cubic ZnSe (110)/kesterite Cu2ZnGeTe4 (100) interface
functional: ML-r2SCAN+rVV10 with HSE06 band edges
valence offset (film less substrate): -1.13 eV

chalcopyrite CuInTe2 (110)/tetragonal CuAlS2 (101) interface
functional: ML-r2SCAN+rVV10 with HSE06 band edges
valence offset (film less substrate): 0.92 eV

Cmc21 BaZnF4(110) on P42/mnm MgF2(101)
functional: ML-r2SCAN+rVV10 with HSE06 band edges
valence offset (film less substrate): 1.15 eV

I4/mmm La2O2Te(103) on P21/c TaON(11-1)
functional: ML-r2SCAN+rVV10 with HSE06 band edges
valence offset (film less substrate): 1.82 eV

cubic RbAu (110)/cubic In2O3 (110) interface
functional: ML-r2SCAN+rVV10 with HSE06 band edges
valence offset (film less substrate): 2.48 eV

F-43m CuI(110) on P63/m Ca5P3O12F(0001)
functional: ML-r2SCAN+rVV10 with HSE06 band edges
valence offset (film less substrate): 2.78 eV

cubic Ba2MgWO6 (100)/cubic CoCr2O4 (100) interface
functional: ML-r2SCAN+rVV10 with HSE06 band edges
valence offset (film less substrate): -0.57 eV

orthorhombic Ca2SnO4 (010)/monoclinic B4C (010) interface
functional: ML-r2SCAN+rVV10 with HSE06 band edges
valence offset (film less substrate): -2.30 eV

cubic CsAu (110)/cubic Ge (111) interface
functional: ML-r2SCAN+rVV10 with HSE06 band edges
valence offset (film less substrate): -0.82 eV

tetragonal PrOI (001)/Ba3Ta2O8 (0001) (R-3m) interface
functional: ML-r2SCAN+rVV10 with HSE06 band edges
remark: 4f levels left out
valence offset (film less substrate): -1.11 eV

cubic KCl (110)/tetragonal PbTiO3 (100) interface
functional: ML-r2SCAN+rVV10 with HSE06 band edges
valence offset (film less substrate): -1.38 eV

hexagonal GaN (11-20)/tetragonal BaTiO3 (100) interface, fit 2
functional: ML-r2SCAN+rVV10 with HSE06 band edges
valence offset (film less substrate): 1.11 eV